a-HfO2–ZrO2–Ta2O5 (83.5 mol% HfO2, 13.4 mol% ZrO2, 3.1 mol% Ta2O5) was studied in ML-r²SCAN+rVV10 (remark: a learned potential made the glass), where its formation energy equals -3.69 eV/atom.

Within ML-r²SCAN+rVV10, a-Al2O3–Sc2O3 (93 mol% Al2O3, 7 mol% Sc2O3) (remark: a learned potential made the glass) is found to have a formation energy of -3.27 eV/atom.

amorphous Al60Sr35Hf5 oxynitride with 24% N was studied in ML-r²SCAN+rVV10 (remark: a learned potential made the glass), where its formation energy equals -2.78 eV/atom.

Within ML-r²SCAN+rVV10, amorphous Ge47Ga17Se36 (remark: a learned potential made the glass) is found to have a formation energy of -0.16 eV/atom.

Within ML-r²SCAN+rVV10, amorphous Si44Co32Ta13Al11 oxide (remark: a learned potential made the glass) is found to have a formation energy of -2.71 eV/atom.

amorphous Hf78N16Al6 oxide was studied in ML-r²SCAN+rVV10 (remark: a learned potential made the glass), where its formation energy equals -3.48 eV/atom.

Within ML-r2SCAN, Ni86Zr14 metallic glass (at.%) (remark: a learned potential made the glass) is found to have a formation energy of -0.12 eV/atom.

a-(WO3)0.483(ZnO)0.368(Al2O3)0.149 was studied in ML-r²SCAN+rVV10 (remark: a learned potential made the glass), where its formation energy equals -2.32 eV/atom.

a-Y0.74Si0.26O0.85N0.52 was studied in ML-r²SCAN+rVV10 (remark: a learned potential made the glass), where its formation energy equals -2.86 eV/atom.

Within ML-r²SCAN+rVV10, amorphous Si78Bi22 oxynitride with 39% N (remark: a learned potential made the glass) is found to have a formation energy of -1.92 eV/atom.

Within ML-r2SCAN, amorphous Zr37Y35Cu28 (remark: a learned potential made the glass) is found to have a formation energy of 0.02 eV/atom.

Within ML-r2SCAN, a-Ni59Si17B24 (at.%) (remark: a learned potential made the glass) is found to have a formation energy of -0.26 eV/atom.